Formula	Symmetry	Method	Electrical resistivity at 300 K [uOhm cm]
rhombohedral Zr9Ta3Se8	R3	ML-r2SCAN meta-GGA	112
SrC6	P63/mmc	ML-r2SCAN meta-GGA	14.7
orthorhombic CaSi6	Cmcm	ML-r2SCAN meta-GGA	24.7
monoclinic Y5Pd2	C2/c	ML-r2SCAN meta-GGA	210
tetragonal Sr8P5Te	I-4	ML-r2SCAN meta-GGA	121
tetragonal Cr2NiB2	P4/mbm	ML-GGA-PBEsol	49
tetragonal Nb2Ge	I4/mmm	ML-PBEsol + spin-orbit coupling	31.8
rhombohedral RuCu	R-3m	ML-PBEsol + spin-orbit coupling	10.5
hexagonal TiBeNi	P6_3/mmc	ML-r2SCAN meta-GGA	31.1
cubic Fe4N3	P-43m	ML-r2SCAN meta-GGA	92
monoclinic CaPtInSn	C2/m	ML-r2SCAN meta-GGA	16.5
orthorhombic ScPt2Ag2	Pmmn	ML-r2SCAN meta-GGA	9.9